Calculated results with some random noise added

| formula | symmetry | case | theory | remark | result |
|---|---|---|---|---|---|
| m-HfO₂ | - | W atom occupying a Hf lattice site next to a C atom occupying an O lattice site | approximate HSE06 | C_O–W_Hf(+5) has rearranged away from the named sites; the host may rearrange around C_O–W_Hf(+4); C_O–W_Hf can rearrange into a lower defect | transition level (+5/+4) above Ev 1.73 eV |
| wurtzite GaN | P63mc | B on Ga's site next to interstitial Be | approximate HSE06 | - | E_bind (B_{Ga}× + Beᵢ•• + 2 e⁻ → (B_{Ga}-Beᵢ)×, positive means attraction) 1.5 eV |
| SiC | F-43m | B migration by the vacancy mechanism, 3C, on Si's site, paired with a vacancy of Si, charge 0, unpaired electrons: 1 | approximate HSE06 | - | three-dimensional migration energy 7.16 eV |
| AsGa | - | H interstitial next to a Cu atom occupying a Ga lattice site | approximate HSE06 | - | acceptor level (0/−1) above Ev -0.82 eV |
| cubic In₂O₃ | - | F interstitial next to a Mo atom occupying an In lattice site | approximate HSE06 | F_i can rearrange into a lower defect | E_bind (Fermi level at the conduction band minimum, positive means attraction) 0.61 eV |
| trigonal La₂O₃ | P3̄m1 | Pdᵢ diffusion, hexagonal, neutral charge state | approximate r²SCAN | - | energy barrier for migration within the (0 0 1) plane 0.48 eV |
| tungstenite (S₂W) | P6₃/mmc | H interstitial next to a Cl atom occupying a S lattice site | approximate HSE06 | - | E_bind (Cl_{S}• + Hᵢ• → (Cl_{S}-Hᵢ)••, positive means attraction) -0.56 eV |
| quartz (O₂Si) | P3₂21 | missing O atom next to a P atom occupying a Si lattice site | approximate HSE06 | P_Si–v_O(+3) may not be converged | E_bind (P_{Si}• + V_{O}•• → (P_{Si}-V_{O})•••, positive means attraction) -2.22 eV |
| monoclinic HfO₄Zr | Pc | W atom occupying a Hf lattice site next to a La atom occupying a Zr lattice site, ordered arrangement of the alloy atoms | approximate HSE06 | - | E_bind (La_{Zr}′ + W_{Hf}•• → (La_{Zr}-W_{Hf})•, positive means attraction) 0.52 eV |
| beta-Ga₂O₃ | - | N atom occupying an O lattice site next to a Ca atom occupying a Ga lattice site | approximate HSE06 | - | double acceptor level (−1/−2) above Ev 2.83 eV |
| Si | - | Cl interstitial next to substitutional S | approximate HSE06 | - | E_bind (Fermi level at the conduction band minimum, positive means attraction) 1.66 eV |
| C | Fd-3m | Sn on C's site next to Sn on C's site | approximate HSE06 | Sn_C–Sn_C(-2) may not be converged | E_bind (Sn_{C}× + Sn_{C}× + 2 e⁻ → (Sn_{C}-Sn_{C})′′, positive means attraction) -3.12 eV |
| cubic O₃Sc₂ | Ia3̄ | missing Sc atom next to a N atom occupying an O lattice site | approximate HSE06 | - | E_bind (neutral pair from neutral constituents, positive means attraction) 4.39 eV |
| AlN | - | missing Al atom next to a Hf atom occupying an Al lattice site | approximate HSE06 | - | acceptor level (0/−1) above Ev 1.72 eV |
| β-N₄Si₃ | - | P atom occupying a Si lattice site next to a Hf atom occupying a Si lattice site | approximate HSE06 | some electrons of Hf_Si–P_Si(-5) may be the host's own; Hf_Si–P_Si(-5) may not be converged; some electrons of Hf_Si(-2) may be the host's own; some electrons of P_Si(-3) may be the host's own | E_bind (Fermi level at the conduction band minimum, positive means attraction) 0.9 eV |
| InGaZnO4 | P2/m | W on In's site next to a vacancy of Ga, an ordered alloy | approximate HSE06 | W_In–v_Ga(0) can rearrange into a lower defect; W_In–v_Ga can rearrange into a lower defect | acceptor level (0/−1) below Ec -0.16 eV |
| bixbyite O₃Y₂ | - | Si atom occupying an Y lattice site next to a Si atom occupying an Y lattice site | approximate HSE06 | - | E_bind (Si_{Y}• + Si_{Y}•• → (Si_{Y}-Si_{Y})•••, positive means attraction) 0.38 eV |
| tetragonal HfO₄Si | I4₁/amd | Mnᵢ diffusion, zircon-type, neutral charge state, unpaired electrons: 3 | approximate r²SCAN | - | migration barrier height along [0 0 1] 0.12 eV |
| OZn | - | Cl atom occupying an O lattice site next to an Ag atom occupying a Zn lattice site | approximate HSE06 | - | E_bind (Fermi level at the valence band maximum, positive means attraction) 0.4 eV |
| alpha-Al2O3 | R-3c | C on Al's site next to interstitial O | approximate HSE06 | - | E_bind (C_{Al}′ + Oᵢ′′ → (C_{Al}-Oᵢ)′′′, positive means attraction) 1.88 eV |
| rutile O₂Sn | - | missing O atom next to a F atom occupying an O lattice site | approximate HSE06 | - | E_bind (F_{O}• + V_{O}•• → (F_{O}-V_{O})•••, positive means attraction) -0.73 eV |
| monoclinic O₂Zr | - | O self-interstitial next to a Hf atom occupying a Zr lattice site | approximate HSE06 | - | E_bind (Hf_{Zr}× + Oᵢ•• → (Hf_{Zr}-Oᵢ)••, positive means attraction) -0.37 eV |
| Y3Al5O12 | Ia-3d | N migration by the vacancy mechanism, garnet, on O's site, paired with a vacancy of O, charge -1 | approximate HSE06 | At the highest saddle the closed shell isn't the lowest electronic state | migration barrier height along [1 1̄ 1̄] 3.26 eV |
| MgO | Fm-3m | Al on Mg's site next to a vacancy of Mg | approximate HSE06 | - | E_bind (Al_{Mg}• + V_{Mg}× → (Al_{Mg}-V_{Mg})•, positive means attraction) 0.5 eV |